amorphous Y$_{0.48}$Si$_{0.43}$Al$_{0.09}$O$_{1.71}$ / ML-HSE06 hybrid DFT (remark: a learned potential made the glass) / estimated E$_{g}$ (with band tails): 5.6 eV
orthorhombic PrGaO$_{3}$ / ML-r2SCAN meta-GGA / shear modulus: 88 GPa